These calculated values have been blurred a little, so none is exact.

Approximate r2SCAN | Zr on Al's site next to interstitial H in α-Al2O3 (R-3c) | binding energy for Zr_Al^+ + H_i^- ⇌ (Zr_Al–H_i)^0 (energy cost of separating the pair) | about 2.1 eV
We consider hexagonal Si3N4(10-10) covered by CrSBr(001), for which the approximate r²SCAN+rVV10 with HSE06 band edges Ec(CrSBr) - Ec(Si3N4) is about -3.8 eV.
We report the approximate r2SCAN migration energy along [0 1 0] for interstitial boron diffusion in ordered crystalline IGZO (charge state +3) as 0.75 eV.
Modelling the copper–indium complex (Cu_Ga–In_Ga) in gallium arsenide (GaAs) with approximate r2SCAN, one finds that the binding energy for Cu_Ga^2- + In_Ga^0 ⇌ (Cu_Ga–In_Ga)^2- (energy cost of separating the pair) is about -0.24 eV.
Our approximate r²SCAN with HSE06 band edges estimate of the n-type barrier height for Gd deposited on InGaP2(001) (remark: this method failed a lab check: a barrier's change between two contacts on one III–V crystal; this method failed a lab check: a barrier's change between two nitrides or other such compounds on Si or Ge; 4f levels left out) is about 0.44 eV.
The Ev(InGaN2) - Ev(SiO2) for Pmc21 InGaN2(010) [wurtzite (10-10)] on P41212 SiO2(001), according to approximate r²SCAN+rVV10 with HSE06 band edges, is 2.84 eV.
If approximate r²SCAN+rVV10 with HSE06 band edges is used for a film of TaN(10-10) (P-6m2) on Lu2O3(110) (remark: this method failed a lab check: a barrier's change between two metals on one substrate), the resulting n-type barrier height is about 2.13 eV.
Using approximate r2SCAN, we find that the 3D migration energy Em (upper bound) for interstitial boron diffusion in α-quartz silica (charge state +3) is about 1.46 eV.
What does approximate r2SCAN give for the E_bind of the vacancy-impurity complex (attractive if > 0) of vacancy-assisted diffusion of substitutional cobalt on copper sites in copper (Cu)? about 0.0 eV.
For reference, the approximate r2SCAN work of separation W_sep without relaxation for crystalline AlCu on amorphous HfO2 (remark: a learned potential made the glass) is about 2.0 J/m^2.
The approximate PBE0 value of the E(+/0) - E_VBM for a substitutional carbon impurity at the nitrogen site in aluminum nitride (AlN) is 0.72 eV.
System: O in place of As or P at the interface of In0.5Ga0.5As on InP(001) (1.43×10¹⁴ per cm²); functional: approximate r2SCAN; energy to transfer the dopant from the In0.5Ga0.5As interior to the interface: about -0.27 eV.
For a system consisting of interstitial hafnium diffusion in zircon-type ZrSiO4 (charge state +2) (remark: In r2SCAN a form with the displaced host atom further from the guest, or the host further rearranged, lies up to 0.1 eV below the lowest compact form), the approximate r2SCAN migration energy along [0 0 1] is 0.10 eV.
For the binding energy for Ti_Hf^0 + O_i^2+ ⇌ (Ti_Hf–O_i)^2+ (energy cost of separating the pair) of Ti on Hf's site next to interstitial O in monoclinic HfO2 (P21/c), approximate HSE06 yields 0.02 eV.
For a lanthanum monovacancy in A-lanthanum oxide (remark: the host may rearrange around v_La(-1)), approximate HSE06 gives the metastable E(−/2−) - E_VBM as 2.08 eV.
Within approximate r²SCAN+rVV10, the ideal work of separation (unrelaxed) for a PdBi2 contact to monolayer arsenene comes to 0.61 J/m^2.
